Surrogate-model predictions for real and hypothetical materials (not calculations).

Within ML-r2SCAN, Ni7Pt6 [R-3m] is found to have a figure of merit ρ_0λ of 10 ×10⁻¹⁶ Ω m².